Machine-learning estimates, not calculations

ML-HSE06 run on 4H-SiC, F-Zn pair (FC–ZnC) finished: association energy (isolated defects minus complex) for F_{C}^{•} + Zn_{C}′ ⇌ (F_{C}–Zn_{C})^{×} = 2.3 eV
ML-predicted r²SCAN run on ZrO2 [P42/nmc], diffusion of interstitial Pd, tetragonal, 4+ charge state finished: migration barrier = 2.81 eV
surrogate HSE06 run on monoclinic HfO2, Lu atom occupying a Hf lattice site adjacent to a vanadium interstitial finished: association energy (isolated defects minus complex) for Lu_{Hf}′ + vanadium_{i}^{••} ⇌ (Lu_{Hf}–vanadium_{i})^{•} = 0.69 eV
ML-predicted HSE06 run on GaN, F-N pair (F_{i}–N_{i}) finished: association energy (isolated defects minus complex) for F_{i}′ + N_{i}^{×} ⇌ (F_{i}–N_{i})′ = 0.58 eV